crystal, space group, case, functional, remark, result
Ba6Sr7, R-3m, -, ML-r²SCAN, -, formation energy 0.01 eV per atom
Sn3Cu5MnPo2, Pmma, -, ML-r²SCAN, -, shear modulus 25.4 GPa
melt-quenched amorphous Zr0.51Hf0.35Si0.14O2, -, -, ML-r2SCAN+rVV10, a learned potential made the glass, density 6.45 g/cm³
Mg3YAsP2, P2_1/m, carbon-for-phosphorus substitution, ML-HSE06, further charges may be stable, transition level above valence band (0/-1) 0.02 eV
Al3IrZr2, Cm, (11-1)-oriented surface, ML-RPBE, -, adsorption energy of C by RPBE 1.34 eV
NiGeF6, R-3, "(0001)-oriented surface, from the bulk band edges", ML-HSE06, -, ionization potential 11.37 eV
YB12 on β-Ga2O3(-201), -, -, ML-r2SCAN with HSE06 band edges, this method failed a lab check, electron barrier -0.21 eV
melt-quenched amorphous Bi0.86Nb0.14O1.64, -, -, ML-r2SCAN+rVV10, a learned potential made the glass, density 7.94 g/cm³
Ni2Ca5As, I4/mcm, -, ML-r²SCAN, -, shear modulus 20.9 GPa
Sc2Cd5O8, Pnc2, (001)-oriented surface, ML-r²SCAN, -, surface energy 0.90 J/m²
Bi3Y2La3, P6_3/mcm, -, ML-r2SCAN+rVV10, without LO-TO splitting, highest zone-center phonon frequency 152 cm⁻¹
melt-quenched amorphous Hf0.47Nb0.29Zn0.24O1.905, -, -, ML-r2SCAN+rVV10, a learned potential made the glass, formation energy -3.08 eV/atom
"Ge0.53125Si0.46875–Si heterointerface, strained to Ge0.96875Sn0.03125 (001)", -, -, ML-HSE06 + spin-orbit coupling, this method failed a lab check, electron barrier from the first layer into the second -0.45 eV
Sc2S3, C2/m, interstitial hydrogen atom, ML-r2SCAN with HSE06 band edges, further charges may be stable, transition level above valence band (+1/0) 1.90 eV
AlP3O9, C2/c, (100)-oriented surface, an ML model of the study of adsorption in HSE06 (starting from r2SCAN's structures), -, adsorption energy of H2O by HSE06 -1.26 eV
Zr3Mn2S8, Ama2, -, ML-r²SCAN, -, hole mass 2.41 m_e
"In0.125Al0.6875Ga0.1875As0.5625P0.4375–Al0.6875Ga0.3125As0.9375P0.0625 heterointerface, strained to Al0.375Ga0.625As (001)", -, -, ML-HSE06 + spin-orbit coupling, this method failed a lab check, hole barrier from the first layer into the second -0.15 eV
"InGaAs2(001) [P-4m2] [zincblende (100)]/Ir2Si(100) [Pnma] junction, lattice match 2", -, -, ML-r2SCAN+rVV10, this method failed a lab check, work of separation 2.91 J/m²
Sn3Zn3SrBa2Se12, P-1, aluminum-for-zinc substitution, ML-r2SCAN with HSE06 band edges, further charges may be stable, transition level above valence band (+1/0) 1.89 eV
ZnNH2F, I4mm, "(114)-oriented surface, from the bulk band edges", ML-HSE06, -, ionization potential 7.13 eV
"GaSb0.0625As0.9375–Ge0.8125Si0.1875 heterointerface, strained to GaAs (110)", -, -, ML-HSE06 + spin-orbit coupling, this method failed a lab check, electron barrier from the first layer into the second 0.02 eV
Pt4Pd7Ni, P-3m1, (11-20)-oriented surface, ML-r²SCAN, -, work function 5.14 eV
Sc2AgLiTe4, I-42m, -, ML-r²SCAN, -, formation energy -1.05 eV per atom
Cd2InAsSe2, Pmn21, (010) surface, ML-r2SCAN+rVV10, -, ionization potential 5.45 eV